ML-DFT-r2SCAN predicts that CuCa2O3 (space group C2/m, No. 12) (T/K = 300) has a phonon thermal conductivity κph in grains of size 100 nm of 5.6 W/(m·K).
ML-DFT-r2SCAN predicts that AlInP3 (space group Pnma, No. 62) (T/K = 300) has a phonon thermal conductivity κph in grains of size 100 nm of 2.58 W/(m·K).
ML-DFT-r2SCAN gives SrZrF6 (space group P2_1/c, No. 14) (T/K = 300) a phonon thermal conductivity κph in grains of size 100 nm of 1.03 W/(m·K).
ML-DFT-r2SCAN gives MgBe2AlP3 (space group P6_3, No. 173) (T/K = 300) a phonon thermal conductivity κph in grains of size 100 nm of 6.2 W/(m·K).
ML-DFT-r2SCAN gives YGeF7 (space group P2_1, No. 4) (T/K = 300) a phonon thermal conductivity κph in grains of size 100 nm of 1.63 W/(m·K).
ML-r2SCAN+rVV10 predicts that NbTe2Br2 (space group C2/m, No. 12) (T/K = 300) has a phonon thermal conductivity κph in grains of size 100 nm of 1.77 W/(m·K).
ML-DFT-r2SCAN gives Sr2TiSnO6 (space group P4/mmm, No. 123) (T/K = 300) a phonon thermal conductivity κph in grains of size 100 nm of 4.10 W/(m·K).
ML-r2SCAN+rVV10 gives ReSeTe (space group P6_3mc, No. 186) (T/K = 300) a phonon thermal conductivity κph in grains of size 100 nm of 8.8 W/(m·K).
ML-r2SCAN+U predicts that CoFe2(PO4)2 (space group P21/c) (at 300 K) has a phonon thermal conductivity κph in grains of size 100 nm of 3.99 W/(m·K).
ML-DFT-r2SCAN predicts that Sr2MgB6O12 (space group R-3, No. 148) (T/K = 300) has a phonon thermal conductivity κph in grains of size 100 nm of 2.39 W/(m·K).
ML-DFT-r2SCAN predicts that PuUCu4As2O12 (space group Cmm2) (at 300 K) has a phonon thermal conductivity κph in grains of size 100 nm of 1.32 W/(m·K).
ML-DFT-r2SCAN predicts that Sc3GaO6 (space group Cmc21) (at 300 K) has a phonon thermal conductivity κph in grains of size 100 nm of 3.59 W/(m·K).
ML-r2SCAN+rVV10 gives ordered Ba0.25Sr0.75S (space group P6_3/mmc, No. 194) (T/K = 300) a phonon thermal conductivity κph in grains of size 100 nm of 3.42 W/(m·K).
ML-r2SCAN+U predicts that Si2Rh2O7 (space group Fd-3m, No. 227) (T/K = 300) has a phonon thermal conductivity κph in grains of size 100 nm of 13.8 W/(m·K).
ML-r2SCAN+U gives MnIn2GeO6 (space group R3, No. 146) (T/K = 300) a phonon thermal conductivity κph in grains of size 100 nm of 4.9 W/(m·K).
ML-DFT-r2SCAN gives BaGd2TiSnO7 (space group P1, No. 1) (T/K = 300) a phonon thermal conductivity κph in grains of size 100 nm of 1.40 W/(m·K).
ML-DFT-r2SCAN gives CaCeN2 (space group R-3m, No. 166) (T/K = 300) a phonon thermal conductivity κph in grains of size 100 nm of 5.9 W/(m·K).
ML-r2SCAN+U gives Mn2Al2BiSbO10 (space group P3, No. 143) (T/K = 300) a phonon thermal conductivity κph in grains of size 100 nm of 3.12 W/(m·K).
ML-r2SCAN+U predicts that AgCrOF4 (space group P-1, No. 2) (T/K = 300) has a phonon thermal conductivity κph in grains of size 100 nm of 2.61 W/(m·K).
ML-r2SCAN+rVV10 predicts that RaCa2Bi2 (space group P-3m1, No. 164) (T/K = 300) has a phonon thermal conductivity κph in grains of size 100 nm of 1.91 W/(m·K).
ML-DFT-r2SCAN predicts that YbLuO3 (space group P63/mmc) (at 300 K) has a phonon thermal conductivity κph in grains of size 100 nm of 6.1 W/(m·K).
ML-DFT-r2SCAN gives YMoN3 (space group Cmcm, No. 63) (T/K = 300) a phonon thermal conductivity κph in grains of size 100 nm of 8.2 W/(m·K).
ML-DFT-r2SCAN predicts that Zr3Al2Ge6S20 (space group P4_2/m, No. 84) (T/K = 300) has a phonon thermal conductivity κph in grains of size 100 nm of 1.23 W/(m·K).
ML-DFT-r2SCAN gives La2ZnZrO6 (space group P2_1/c, No. 14) (T/K = 300) a phonon thermal conductivity κph in grains of size 100 nm of 2.20 W/(m·K).
ML-DFT-r2SCAN gives CaMg5Tl6ZnF20 (space group Cc, No. 9) (T/K = 300) a phonon thermal conductivity κph in grains of size 100 nm of 0.72 W/(m·K).
ML-DFT-r2SCAN predicts that Li2La3In3O12 (space group R3m, No. 160) (T/K = 300) has a phonon thermal conductivity κph in grains of size 100 nm of 1.68 W/(m·K).
ML-DFT-r2SCAN gives LaSbO4 (space group P2_1/c, No. 14) (T/K = 300) a phonon thermal conductivity κph in grains of size 100 nm of 2.59 W/(m·K).
ML-DFT-r2SCAN gives Li12Zr2Tl3Bi3Pt4O30 (space group P-1, No. 2) (T/K = 300) a phonon thermal conductivity κph in grains of size 100 nm of 1.88 W/(m·K).
ML-DFT-r2SCAN gives LaWN3 (space group F222, No. 22) (T/K = 300) a phonon thermal conductivity κph in grains of size 100 nm of 3.32 W/(m·K).
ML-DFT-r2SCAN predicts that NaYO2 (space group P2_1/c, No. 14) (T/K = 300) has a phonon thermal conductivity κph in grains of size 100 nm of 4.4 W/(m·K).
ML-DFT-r2SCAN predicts that CsFeGeO4 (space group Pnma, No. 62) (T/K = 300) has a phonon thermal conductivity κph in grains of size 100 nm of 1.30 W/(m·K).
ML-r2SCAN+U gives double perovskite Ca2FeSbO6 (T/K = 300) a phonon thermal conductivity κph in grains of size 100 nm of 4.4 W/(m·K).